Estimates for ideal, clean interfaces

[ML-r2SCAN+rVV10] ZrNi3 (10-11) deposited on Nb3B2 (100): work of separation = 5.36 J/m²
[ML-r2SCAN+rVV10] YAg (100) deposited on InNbO4 (110) (remark: this method failed a lab check: work of separation): work of separation = 3.29 J/m²
[ML-r2SCAN+rVV10] Mo (110) deposited on DyH2 (110): work of separation = 2.52 J/m²
[ML-r2SCAN+rVV10] MgNb2O6 (100) deposited on MgB7 (001): work of separation = 1.55 J/m²